ML-r2SCAN predicts that triclinic Ac2SiO7C in P-1, no. 2 (at T = 300 K) has a thermal diffusivity of the lattice of 0.98 mm²/s.

ML-r2SCAN+rVV10 predicts that orthorhombic ScYCl4 in Pna2_1, no. 33 (at T = 300 K) has a thermal diffusivity of the lattice of 0.95 mm²/s.

ML-r2SCAN+rVV10 predicts that tetragonal AlZn2LiTe4 in I-42m, no. 121 (at T = 300 K) has a thermal diffusivity of the lattice of 7.6 mm²/s.

ML-r2SCAN predicts that CaZrF6 in R-3 (at 300 K) has a thermal diffusivity of the lattice of 0.62 mm²/s.

ML-r2SCAN predicts that Zn7GeMo8S28O4 in Pm (at 300 K) has a thermal diffusivity of the lattice of 2.10 mm²/s.

ML-r2SCAN gives orthorhombic InSiSe in Pca2_1, no. 29 (at T = 300 K) a thermal diffusivity of the lattice of 4.2 mm²/s.

ML-r2SCAN gives monoclinic MgPSeS2 in C2/m, no. 12 (at T = 300 K) a thermal diffusivity of the lattice of 3.73 mm²/s.

ML-r2SCAN predicts that tetragonal CoPr2BaS5 in I4/mcm, no. 140 (at T = 300 K) has a thermal diffusivity of the lattice of 0.91 mm²/s.

ML-r2SCAN+U gives triclinic Ba2FeGa2O6 in P-1, no. 2 (at T = 300 K) a thermal diffusivity of the lattice of 0.88 mm²/s.

ML-r2SCAN gives rhombohedral Si3As3P3WO24 in R3, no. 146 (at T = 300 K) a thermal diffusivity of the lattice of 1.12 mm²/s.

ML-r2SCAN gives orthorhombic ordered CaMg1.75Zn0.25TeO6 in Pbam, no. 55 (at T = 300 K) a thermal diffusivity of the lattice of 1.41 mm²/s.

ML-r2SCAN predicts that orthorhombic Cu3PSe2S2 in Pmn2_1, no. 31 (at T = 300 K) has a thermal diffusivity of the lattice of 1.40 mm²/s.